Estimated by a model fitted to DFT

With surrogate r2SCAN+rVV10, we obtain for the cubic Laves phase YNi₂(110)/hexagonal Pt₂B(0001) interface a work of separation of 4.18 J m⁻².

With surrogate r2SCAN+rVV10, we obtain for Fm-3m YB12(111) on P-3m1 Ta2C(0001) a work of separation of 8.15 J m⁻².

Calculations on the L12 VIr₃(110)/orthorhombic antiperovskite Ca₃AsN(100) interface with surrogate r2SCAN+rVV10 (remark: this method failed a lab check: work of separation) yield a work of separation of 2.63 J m⁻².

With surrogate r2SCAN+rVV10, we obtain for the hexagonal CuAlO₂(101̄0)/cubic AgCl(100) interface a work of separation of 0.56 J m⁻².

Calculations on the B₂₇-TiB(001)/rhombohedral KNdS₂(101̄4) interface with surrogate r2SCAN+rVV10 (remark: this method failed a lab check: work of separation) yield a work of separation of 1.53 J m⁻².

With surrogate r2SCAN+rVV10, we obtain for the orthorhombic ZrPtGe(101)/hexagonal Ho(0001) interface a work of separation of 3.47 J m⁻².

Calculations on the tetragonal TiAl₃(101)/antiperovskite Na₃OCl(110) interface with surrogate r2SCAN+rVV10 (remark: this method failed a lab check: work of separation) yield a work of separation of 1.37 J m⁻².

With surrogate r2SCAN+rVV10, we obtain for the fcc Au(111)/cubic Nb₃Sn(110) interface a work of separation of 4.1 J m⁻².